Estimates from a network trained on simulations for known or invented materials (not first-principles results):

| compound | functional | remark | result |
|---|---|---|---|
| amorphous Y0.33Al0.33Si0.21Nb0.13O1.735 | ML-r2SCAN+rVV10 | a learned potential made the glass | formation energy E_f -3.34 eV atom⁻¹ |
| Ru (10-11)/1L SnSe2 junction | ML-r2SCAN+rVV10 | - | unrelaxed separation energy per unit area 6.02 J m⁻² |